Estimated by a model fitted to DFT

orthorhombic CoGe2(111) deposited on cubic Cu(100); ML-predicted r2SCAN+rVV10; work of separation per unit area: 2.55 J m⁻²
Im-3m Li(111) on Fm-3m YSe(100); ML-predicted r2SCAN+rVV10; work of separation per unit area: 0.71 J m⁻²
Fm-3m YH2(111) on P63/mmc V2GaC(0001); ML-predicted r2SCAN+rVV10; work of separation per unit area: 2.58 J m⁻²
hexagonal Os(0001) deposited on tetragonal W2B(001); ML-predicted r2SCAN+rVV10; work of separation per unit area: 6.32 J m⁻²
cubic YbHg(110) deposited on orthorhombic RuSb2(010); ML-predicted r2SCAN+rVV10 (remark: this method failed a lab check: work of separation); work of separation per unit area: 1.73 J m⁻²
tetragonal TiAlN2(001) [rock salt (100)] deposited on orthorhombic CrB(010); ML-predicted r2SCAN+rVV10; work of separation per unit area: 6.44 J m⁻²
SiO2(110) (rutile structure)/Ag(001) interface; ML-predicted r2SCAN+rVV10 (remark: this method failed a lab check: a work of adhesion's change between two substrates); interface separation energy: 0.76 J m⁻²
Zr-terminated SrZrO3(010) (orthorhombic perovskite structure)/CuAu(101) interface; ML-predicted r2SCAN+rVV10 (remark: this method failed a lab check: a work of adhesion's change between two substrates); interface separation energy: 1.08 J m⁻²
4H SiC(0001)B deposited on hexagonal K3Bi(0001); ML-predicted r2SCAN+rVV10; work of separation per unit area: 1.76 J m⁻²
cubic LaRu2(110) deposited on cubic Cu3NbSe4(110); ML-predicted r2SCAN+rVV10 (remark: this method failed a lab check: work of separation); work of separation per unit area: 2.37 J m⁻²
cubic TiW(110) [bcc (110)] deposited on cubic SnTe(110); ML-predicted r2SCAN+rVV10 (remark: this method failed a lab check: work of separation); work of separation per unit area: 2.3 J m⁻²
cubic LiCl(100) deposited on rhombohedral AgScO2(0001); ML-predicted r2SCAN+rVV10; work of separation per unit area: 0.56 J m⁻²
orthorhombic PtSi(101) deposited on cubic ZrC(100); ML-predicted r2SCAN+rVV10; work of separation per unit area: 2.63 J m⁻²
cubic NdCd(100) deposited on tetragonal WO3(001); ML-predicted r2SCAN+rVV10 (remark: this method failed a lab check: work of separation); work of separation per unit area: 3.88 J m⁻²
tetragonal NbAs(001) deposited on cubic Co(111); ML-predicted r2SCAN+rVV10; work of separation per unit area: 4.26 J m⁻²
Si-terminated RuSi(111) (caesium chloride structure)/Bi(0001) interface; ML-predicted r2SCAN+rVV10 (remark: this method has passed no lab check, and failed one on pairs that react); interface separation energy: 0.87 J m⁻²
monoclinic MoO2(100) deposited on cubic MgCu2(111); ML-predicted r2SCAN+rVV10; work of separation per unit area: 1.98 J m⁻²
hexagonal YSF(10-10) deposited on tetragonal AuBr(001); ML-predicted r2SCAN+rVV10; work of separation per unit area: 0.15 J m⁻²
I4/mcm TlInSe2(100) on Pnma SnSe(100); ML-predicted r2SCAN+rVV10; work of separation per unit area: 0.26 J m⁻²
hexagonal Zr(0001) deposited on rhombohedral NaYS2(0001); ML-predicted r2SCAN+rVV10 (remark: this method failed a lab check: work of separation); work of separation per unit area: 0.67 J m⁻²
cubic BeSe(111)A deposited on rhombohedral Sb2Te2Se(0001); ML-predicted r2SCAN+rVV10; work of separation per unit area: 0.29 J m⁻²
hexagonal Ru(0001) deposited on tetragonal RuO2(101); ML-predicted r2SCAN+rVV10; work of separation per unit area: 3.04 J m⁻²
orthorhombic CuTe(001) deposited on orthorhombic YGe3(010); ML-predicted r2SCAN+rVV10; work of separation per unit area: 1.45 J m⁻²
monoclinic Hf2Te(001) deposited on cubic Na2Te(110); ML-predicted r2SCAN+rVV10 (remark: this method failed a lab check: work of separation); work of separation per unit area: 0.47 J m⁻²
cubic PrHg(100) deposited on tetragonal ZnAl2Te4(100); ML-predicted r2SCAN+rVV10 (remark: this method failed a lab check: work of separation); work of separation per unit area: 1.71 J m⁻²
P63/mmc Pm(0001) on Fm-3m K2Se(111); ML-predicted r2SCAN+rVV10 (remark: this method failed a lab check: work of separation); work of separation per unit area: 0.45 J m⁻²
rhombohedral RbDyS2(11-20) deposited on cubic Na2O(111); ML-predicted r2SCAN+rVV10; work of separation per unit area: 0.56 J m⁻²
cubic PdCu3(100) deposited on trigonal Ge2Sb2Te5(0001); ML-predicted r2SCAN+rVV10 (remark: this method failed a lab check: work of separation); work of separation per unit area: 1.33 J m⁻²
Cmcm Hf3AlN(001) on Pnma CaZrO3(100); ML-predicted r2SCAN+rVV10 (remark: this method failed a lab check: work of separation); work of separation per unit area: 2.05 J m⁻²
monoclinic HgCdO2(11-1) deposited on orthorhombic Cs2P3(001); ML-predicted r2SCAN+rVV10; work of separation per unit area: 0.49 J m⁻²
orthorhombic Cu3Al(100) deposited on hexagonal Zr5Ge3(10-10); ML-predicted r2SCAN+rVV10; work of separation per unit area: 3.3 J m⁻²
TiO2(001) (brookite structure)/Pd(111) interface; ML-predicted r2SCAN+rVV10 (remark: this method failed a lab check: a work of adhesion's change between two substrates); interface separation energy: 1.16 J m⁻²